According to ML-DFT (r2SCAN), PuC (Cmcm, no. 63) has a net magnetization of 1.97 μB/atom.